Rough figures, taken from calculations and perturbed at random.

In the case of diffusion of interstitial Ti in 3C-silicon carbide (F4̄3m, no. 216, net charge +4), the migration barrier (in all three dimensions) from approximate r²SCAN is 3.4 eV.
Next is a bilayer with MoₓW₁₋ₓS₂ (x = 0.5) on top of WTe₂ (remark: this method failed a lab check: barrier for holes), where approximate r2SCAN+rVV10 with HSE06 band edges puts the hole barrier from the lower sheet into the upper at 1.56 eV.
In this work, the electron barrier from the lower sheet into the upper for PbO on In2Se3-tet at the approximate r2SCAN+rVV10 with HSE06 band edges level is 2.1 eV.
With the approximate HSE functional, the binding energy (positive if they attract) (between neutral defects) for an O vacancy paired with S replacing O (V(O)–S(O)) in beta-gallium oxide (C2/m, no. 12) works out to about -0.05 eV.
The approximate r2SCAN+rVV10 work of separation for Ti(0001)/TiB₂(101̄1) is about 4.90 J/m².
Property: segregation energy (from the interior of Si); system: substitutional Pb on Ge or Si sites at the Si₀.₇₅Ge₀.₂₅/Si(110) interface (2D concentration of 1.19×10¹⁴ atoms per cm²) (remark: the alloy is an ordered stand-in); approximate HSE value: about -0.06 eV.
System: diffusion of interstitial K in orthorhombic yttrium fluoride (Pnma, no. 62, singly positive); functional: approximate HSE; migration barrier (along [0 1 0]): 0.46 eV.
For diffusion of interstitial Ge in hexagonal lanthanum oxide (P3̄m1, no. 164, net charge +4) (remark: The lowest form's or the saddle's largest moves, in the smaller cell and then in HSE06, add up to over 0.8 Å, so HSE06's value is less sure), we find the approximate HSE migration barrier (within the (0 0 1) plane) to be 1.68 eV.
The value we adopt for the approximate PBE0 binding energy (positive if they attract) (Ti_Hf(+1) + Y_Zr(0) → Ti_Hf–Y_Zr(+1)) of Y replacing Zr paired with Ti replacing Hf (Y(Zr)–Ti(Hf)) in monoclinic ordered Hf₀.₅Zr₀.₅O₂ (Pc, no. 7, ordered alloy structure) (remark: the host may rearrange around Ti_Hf–Y_Zr(+1)) is 0.22 eV.
As for B for Si in plane 3 (site 1, with 4 Si as neighbours) at a contact of amorphous Ti0.50Si0.50 on Si, sample 26, the shift of the electron barrier with approximate r2SCAN (Ansatz, on VASP's structure) comes out at about 0.23 eV.
The entry for In2Se3-tet on Bi2Se3 (remark: unreliable, as it has next to no gap) records the approximate r2SCAN+rVV10 with HSE06 band edges electron barrier from the lower sheet into the upper as 1.02 eV.
The free energy of segregation to grain boundaries for a solid solution of gallium in molybdenum at a temperature of 700 K, according to approximate r²SCAN, is -0.57 eV.
Our approximate HSE estimate of the energy relative to the main interface site (in place of N, in the fourth atomic layer of GaN) for substitutional As on the N site at the Al₀.₂₅Ga₀.₇₅N/GaN(0001) interface (2D concentration of 2.85×10¹⁴ atoms per cm²) is 0.1 eV.
The hole barrier from the first layer into the second that approximate HSE06 + SOC assigns to the HgₓZn₁₋ₓS (x = 0.375)–InₓGa₁₋ₓP (x = 0.375) heterointerface grown on Ge(110) is about -0.64 eV.
As for a bilayer with Sb₂Te₃ on top of BiBrTe (remark: this method failed a lab check: barrier for holes), the hole barrier from the lower sheet into the upper with approximate r2SCAN+rVV10 with HSE06 band edges comes out at -0.8 eV.
In the approximate HSE description of P replacing Si paired with La replacing Zr (P(Si)–La(Zr)) in zircon-type ZrSiO₄, the transition level below conduction band (0/-2) is about 0.93 eV.
